Q: What does ML-r2SCAN+rVV10 give for amorphous Nb47Si25Ge19Ta9 oxide (remark: a learned potential made the glass)?
A: The formation energy is -2.7 eV/atom.

Q: What does ML-r2SCAN+rVV10 give for melt-quenched amorphous Hf0.85Sr0.15O1.19N0.44 (remark: a learned potential made the glass)?
A: The formation energy is -3.1 eV/atom.

Q: What does ML-r2SCAN+rVV10 give for amorphous W40Sb34Al26 oxide (remark: a learned potential made the glass)?
A: The formation energy is -2.2 eV/atom.

Q: What does ML-r2SCAN+rVV10 give for melt-quenched amorphous Si0.51Zr0.39Al0.1O0.39N1.04 (remark: a learned potential made the glass)?
A: The formation energy is -1.8 eV/atom.